Machine-learning estimates, not calculations

ML-r2SCAN+rVV10 predicts that cubic LaCd(111) on a cubic SrTl(100) substrate has a work of separation of 1.8 J/m².